Values estimated by a neural network (not calculations).

| Formula | Symmetry | Method | Result |
|---|---|---|---|
| Sc5ZrGa6 | Cmmm | ML-DFT-r2SCAN | plasma frequency 3.41 eV |
| trigonal Si2In3 | P-3m1, no. 164 | ML-DFT-r2SCAN | unscreened plasma frequency ω_p from the r²SCAN functional 5.98 eV |
| trigonal Zn2Cu5Ag2Pd | P3m1, no. 156 | ML-DFT-r2SCAN | plasma frequency 7.29 eV |
| tetragonal HfMg2ZrAl2PdPt | P4/nmm, no. 129 | ML-DFT-r2SCAN | plasma frequency 3.69 eV |
| orthorhombic Y3Mg3Si2 | Cmcm, no. 63 | ML-DFT-r2SCAN | plasma frequency 2.19 eV |
| rhombohedral La14Zn3Ga3 | R-3m, no. 166 | ML-DFT-r2SCAN | plasma frequency 2.03 eV |
| trigonal manganese ditelluride | P-3m1, no. 164 | ML-r2SCAN, from the Fermi surface | direction-averaged plasma frequency 3.96 eV |
| La3CuZn | Pna21 | ML-DFT-r2SCAN | plasma frequency 1.81 eV |
| orthorhombic MnIn4 | Pmmn, no. 59 | ML-r2SCAN, from the Fermi surface | direction-averaged plasma frequency 4.20 eV |
| Y2MgSc6 | P-3m1 | ML-DFT-r2SCAN | plasma frequency 1.94 eV |
| orthorhombic Ba3Au2Ga3 | Cmcm, no. 63 | ML-DFT-r2SCAN | plasma frequency 2.53 eV |
| orthorhombic SrAu2Sb | Cmcm, no. 63 | ML-DFT-r2SCAN | plasma frequency 3.78 eV |
| orthorhombic CaPd2In | Pbca, no. 61 | ML-DFT-r2SCAN | plasma frequency 4.27 eV |
| rhombohedral YAlZnSn2 | R3m, no. 160 | ML-DFT-r2SCAN | plasma frequency 2.67 eV |
| Sc4B8Rh5O5 | R-3m | ML-DFT-r2SCAN | plasma frequency 2.73 eV |
| orthorhombic Ba4In5Ge5N6 | Ibam, no. 72 | ML-DFT-r2SCAN | plasma frequency 2.29 eV |
| rhombohedral SrLa2Pt9 | R-3m, no. 166 | ML-DFT-r2SCAN | plasma frequency 3.05 eV |
| monoclinic EuUBr6 | C2/c, no. 15 | ML-r2SCAN+rVV10 | plasma frequency 0.27 eV |
| tetragonal Y2Ir4GeSi3 | P-4m2, no. 115 | ML-DFT-r2SCAN | plasma frequency 4.03 eV |
| monoclinic In2Cu3Ir2 | C2/m, no. 12 | ML-DFT-r2SCAN | plasma frequency 4.61 eV |
| orthorhombic AuB | Cmcm, no. 63 | ML-r2SCAN, from the Fermi surface | direction-averaged plasma frequency 3.61 eV |
| orthorhombic VSi | Pnma, no. 62 | ML-DFT-r2SCAN | plasma frequency 2.78 eV |
| hexagonal CaCu2Al3 | P6/mmm, no. 191 | ML-DFT-r2SCAN | plasma frequency 5.54 eV |
| orthorhombic LaY3Co2 | Cmcm, no. 63 | ML-DFT-r2SCAN | plasma frequency 1.84 eV |
| tetragonal CrMnGa | I4mm, no. 107 | ML-DFT-r2SCAN | plasma frequency 3.72 eV |
| monoclinic Mg2FeSi4Rh7 | C2, no. 5 | ML-DFT-r2SCAN | plasma frequency 2.50 eV |
| La4CoSb | P21/m | ML-DFT-r2SCAN | plasma frequency 1.86 eV |
| CaY3ScGe2Rh4 | P-3m1 | ML-DFT-r2SCAN | plasma frequency 3.36 eV |
| MgNi2Al | Fm-3m | ML-DFT-r2SCAN | plasma frequency 6.84 eV |
| ZrAl4TcMo2 | P4/mmm | ML-DFT-r2SCAN | unscreened plasma frequency ω_p from the r²SCAN functional 4.25 eV |
| orthorhombic Hf9Al2Ga4 | Pmmm, no. 47 | ML-DFT-r2SCAN | plasma frequency 2.82 eV |
| rhombohedral Hf2ZrC2 | R-3m, no. 166 | an ML model of the bands' velocities (r2SCAN, with PBEsol's spin-orbit correction) | unscreened plasma frequency ω_p from the r²SCAN functional 3.44 eV |